# Properties predicted by machine learning for possibly hypothetical materials

formula; space group; theory; effective mass (holes) [mₑ]
InAuSiTe4; I-4; ML-DFT (r2SCAN); 0.54